Machine-learning estimates, not calculations

## YGe3(010) on Ta3Al2C(110)
estimated r2SCAN+rVV10 results
work of separation: 3.01 J/m²

## Nb3Sn(100) on AlNbO4(20-1)
estimated r2SCAN+rVV10 results
remark: this method failed a lab check: work of separation
work of separation: 1.17 J/m²

## Pm-3m NdCd(100) on Pnma BaCl2(001)
estimated r2SCAN+rVV10 results
remark: this method failed a lab check: work of separation
work of separation: 0.71 J/m²

## Pnma Ru2Si(001) on Pm-3m YPd3(100)
estimated r2SCAN+rVV10 results
work of separation: 3.48 J/m²

## TmTl(100) on Y5Ge3(10-10)
estimated r2SCAN+rVV10 results
work of separation: 2.42 J/m²

## V2GaC(0001) on YPt3(111)
estimated r2SCAN+rVV10 results
work of separation: 5.07 J/m²

## Ca(001)/Sr-terminated SrHfO3(101) stack
estimated r2SCAN+rVV10 results
remark: this method failed a lab check: a work of adhesion's change between two substrates
work of separation: 0.66 J/m²

## P63/mmc Sr(10-10) on R-3m RbSmS2(10-14)
estimated r2SCAN+rVV10 results
remark: this method failed a lab check: work of separation
work of separation: 0.95 J/m²

## Zr3O(10-11) on Ni2Si(001)
estimated r2SCAN+rVV10 results
work of separation: 4.09 J/m²

## Ti2AlN(0001) on Ir3Si4(100)
estimated r2SCAN+rVV10 results
work of separation: 4.62 J/m²

## Ti(10-10) on rhombohedral InSe(0001)
estimated r2SCAN+rVV10 results
remark: this method failed a lab check: work of separation
work of separation: 2.3 J/m²

## Y(0001)/AlN(10−10) stack
estimated r2SCAN+rVV10 results
remark: this method failed its lab check
work of separation: 2.65 J/m²